amorphous Si69Ta22Al9 oxynitride with 24% N | ML-HSE06 (remark: a learned potential made the glass) | estimated band gap Eg including band-tail states 3.58 eV
amorphous silicon strontium aluminum oxide (Si0.6Sr0.3Al0.1O1.65) | ML-HSE06 (remark: a learned potential made the glass) | estimated band gap Eg including band-tail states 5.42 eV
CaTl/ZrO2 stack | ML-r²SCAN (remark: a learned potential made the glass) | rigid work of separation 2.63 J/m2
CrFe5Pt6(110) slab (Pbam) | an ML model of the study of adsorption in HSE06+D4 (starting from r2SCAN's structures) | adsorption energy E_ads of CO calculated using HSE06 with the D4 dispersion correction -1.68 eV
amorphous silicon titanium aluminum oxide (Si0.67Ti0.24Al0.09O1.955) | ML-r2SCAN+rVV10 (remark: a learned potential made the glass) | Young's modulus 67 GPa
hexagonal Ti(10-10)/hexagonal CuAlO2(10-10) contact | ML-r2SCAN+rVV10 with HSE06 band edges (remark: this method failed a lab check) | n-type Schottky barrier 1.47 eV
Al6As4O15(110) slab (C222_1) | ML-r²SCAN | ionization energy 6.60 eV
Im-3m Ta(110) on P42/nmc Zn3P2(100), fit 2 | ML-r2SCAN+rVV10 (remark: this method failed a lab check) | interfacial work of separation 3.30 J/m2